# Machine-learning estimates for possibly hypothetical materials (not simulated directly)

We ran ML-DFT (r2SCAN) on RbBaAlPtS2O2 (R-3m, no. 166) and found that its static dielectric constant κ is 10.0.
When CdIn3AsS4 (R3m, no. 160) is calculated with ML-r2SCAN+rVV10, the static dielectric constant κ is 9.6.
When Y2TeS2 (R3m, no. 160) is calculated with ML-r2SCAN+rVV10, the static dielectric constant κ is 13.7.
We ran ML-HSEsol on Ag2AsPS4 (P1, no. 1) and found that its static dielectric constant κ is 8.4.
We ran ML-DFT (r2SCAN) on Pr3Bi5O12 (I-43m, no. 217) and found that its static dielectric constant κ is 18.1.
When Gd4Ti2Al4Tc2O19 (P-3, no. 147) is calculated with ML-r2SCANh, the static dielectric constant κ is 24.8.
We ran ML-r2SCAN and r2SCAN+rVV10 on Sn2O3 (Cmcm, no. 63) and found that its static dielectric constant κ is 15.1.
We ran ML-r2SCAN+U and HSE06 on BaCaCrF8 (P-1, no. 2) and found that its static dielectric constant κ is 9.2.